## TlNaSb4 [Cmcm], (010) facet
ML-RPBE results
adsorption energy of OH by RPBE: 0.29 eV

## Nb3LiO8 [Amm2], (010) facet
an ML model of the study of adsorption in HSE06+D4 (starting from r2SCAN's structures) results
adsorption energy of OH by HSE06+D4: 1.46 eV

## Ag17Ca54 [Immm]
ML-r2SCAN meta-GGA results
estimated band gap: 0.00 eV

## Zn2SeS [R3m], As incorporated on the Se sublattice, in the growth that favours it most
ML-r2SCAN with HSE06 band edges results
remark: further charges may be stable
formation energy with Fermi level in mid gap: 0.45 eV

## Pm-3m ScPt(110) on P-3m1 BaMg2Sb2(0001)
ML-r2SCAN+rVV10 results
remark: this method failed a lab check
work of separation: 1.41 J/m²

## RuK4SbO5 [P-1]
ML-r2SCAN+rVV10 results
formation energy: -1.57 eV per atom

## a-BCN (atomic ratio B:C:N = 26:53:21, 2.652 g/cm3)
ML-r2SCAN+rVV10 results
remark: a learned potential made the glass
Young's modulus: 364 GPa

## cubic iron disulfide (100) grown on hexagonal copper scandium oxide (11-20)
ML-r2SCAN+rVV10 with HSE06 band edges results
valence offset (film less substrate): -0.55 eV

## IrNaGe2O6 [C2/c], Ge vacancy
ML-HSE06 hybrid DFT results
remark: further charges may be stable
transition level above valence band (+1/0): 0.23 eV

## AcRbSiSe4 [P21/m]
ML-r2SCAN meta-GGA results
static dielectric constant: 10.8

## Os2Si3 [Pbcn], Ga on Si's site
ML-DD-RSH-CAM results
remark: further charges may be stable
transition level above valence band (0/-1): 0.00 eV

## a-AlSbSeS (atomic ratio Al:Sb:Se:S = 9:16:52:23)
ML-r2SCAN+D3 results
remark: a learned potential made the glass
estimated gap without tail states: 1.24 eV

## Cd2HgS3 [Cc], N incorporated on the S sublattice
an ML model of the study of a defect (r2SCAN+rVV10, against HSE06's band edges) results
remark: further charges may be stable
defect's formation energy in mid-gap, under the growth that favours it: 4.07 eV

## Al3PdLa2 [R-3m]
ML-r2SCAN meta-GGA results
bulk modulus: 79 GPa

## HfNaKBr6 [P-31c]
ML-r2SCAN+rVV10 results
hole mass: 9.0 m_e

## Sb7H [P2/m]
ML-r2SCAN+rVV10 results
shear modulus: 17.5 GPa